compound, space group, method, imaginary part of the interband dielectric function at 5 eV
trigonal Ni2Co2FeNb4Ge2, P312, ML-r2SCAN, 11